Estimated by a model fitted to DFT

Formula	Symmetry	System	Functional	Result
HfO2	Pca21	nearest-neighbor pair of interstitial Mn and S on the O site	estimated HSE06	fixed-charge binding energy (q = 0) 0.41 eV
rock-salt MgO	-	Ag on Mg's site next to Te on O's site	surrogate HSE06	complex binding energy with E_F at the conduction band's bottom 0.56 eV
bixbyite In2O3	-	nearest-neighbor pair of a Sc atom occupying an In site and a C atom occupying an O site	surrogate HSE06	binding energy of the complex formed via C_O(+2) + Sc_In(0) → C_O–Sc_In(+2) 0.21 eV
wurtzite ZnO	-	interstitial K next to interstitial Zn	ML-predicted HSE06	association energy for K_i(+1) + Zn_i(+2) → K_i–Zn_i(+3) -0.8 eV
bulk 2H-WS2	-	complex of a Ti atom occupying a W site and a V_S vacancy	estimated HSE06	complex binding energy, Ti_W(-2) + v_S(0) → Ti_W–v_S(-2) 0.22 eV
4H-SiC	-	single O atom replacing C and interstitial Cr on neighbouring sites	estimated HSE06	equilibrium binding energy at mid-gap 0.48 eV
zinc-blende ZnSe	F-43m	complex of a Li_Zn substitution and a C atom at an interstitial site	ML-estimated HSE06	binding energy at E_F = the valence band's top 1.4 eV
bulk 2H-MoS2	-	Sr on the Mo sublattice and Br occupying one S site on neighbouring sites	surrogate HSE06	binding energy for Br_S(+1) + Sr_Mo(0) → Br_S–Sr_Mo(+1) 0.55 eV
α-quartz SiO2	P3221	As at a Si site paired with a K_Si substitution	ML-estimated HSE06	Fermi-level-dependent binding energy at mid-gap 3.25 eV
zinc-blende AlAs	F-43m	Mg on Al's site next to interstitial vanadium (V, which isn't a vacancy)	ML-DFT-HSE06	association energy (> 0 is attractive) for Fermi level at the conduction band minimum 0.27 eV
beta-Ga2O3	C2/m	Ti on the Ga site paired with Y replacing a Ga atom	ML-HSE06	charge-conserving binding energy for Ti_Ga(0) + Y_Ga(0) → Ti_Ga–Y_Ga(0) 0.04 eV
anatase TiO2	I41/amd	one Be atom in place of a host Ti atom next to a single N atom replacing O	ML-estimated HSE06	fixed-charge binding energy (q = +5) 3.33 eV
sphalerite-type CdTe	-	nearest-neighbour configuration of a single Si atom replacing Te and S occupying one Te site	ML-HSE06	neutral complex dissociation energy 0.24 eV
beta-Si3N4	-	complex of Ge substituting for Si and a single Ga atom replacing Si at nearest-neighbour separation	ML-predicted HSE06	binding energy (Fermi level at mid-gap) -0.06 eV
bixbyite Sc2O3	-	complex of Zr substituting for Sc and the Nb-on-Sc substitution at nearest-neighbour separation	estimated HSE06	binding energy (positive if they attract) (Nb_Sc(-1) + Zr_Sc(-1) → Nb_Sc–Zr_Sc(-2)) 0.38 eV
Si-I	-	pair made of a Cr interstitial defect and a vanadium interstitial defect	ML-predicted HSE06	binding energy of the complex for Cr_{i} (q = 0) + vanadium_{i} (q = 0) ⇌ (Cr_{i}–vanadium_{i}) (q = 0) (isolated defects minus complex) 1.11 eV
zinc-blende InP	-	Ag on In's site next to Zn on In's site	ML-estimated HSE06	binding energy (positive if they attract) (Ag_In(0) + Zn_In(-1) + h⁺ → Ag_In–Zn_In(0)) 0.29 eV
wurtzite GaN	P63mc	F on N's site next to I on N's site	ML-estimated HSE06	reaction energy gain for F_N(0) + I_N(+2) → F_N–I_N(+2) 1 eV
wurtzite AlN	-	Fe at a site normally held by Al and the N vacancy on neighbouring sites	estimated HSE06	complex binding energy, Fe_Al(0) + v_N(+2) → Fe_Al–v_N(+2) 0.76 eV
zinc-blende GaAs	F-43m	first-neighbour pair formed by Si occupying one Ga site and the Ni_i defect	ML-HSE06	charge-neutral pair binding energy 0.1 eV
α-Al2O3	-	Ga on O's site next to Nb on Al's site	surrogate HSE06	binding energy (positive if they attract) (Ga_O(+3) + Nb_Al(+2) → Ga_O–Nb_Al(+5)) -1.25 eV
rhombohedral LaAlO3	R-3c	first-neighbour pair formed by substitutional C on the La site and substitutional S on the O site	ML-predicted HSE06	reaction energy gain for C_La(+1) + S_O(+6) → C_La–S_O(+7) 2.09 eV
InGaZnO4	P2/m	single Al atom replacing Zn and Ba occupying one Zn site on neighbouring sites, an ordered alloy	estimated HSE06	binding energy (attraction positive) for Al_Zn(+1) + Ba_Zn(0) → Al_Zn–Ba_Zn(+1) 0.16 eV
monoclinic ZrO2	P21/c	Cl_O-Li_i pair	ML-predicted HSE06	energy lowering upon pairing, Cl_O(-1) + Li_i(0) → Cl_O–Li_i(-1) 0.41 eV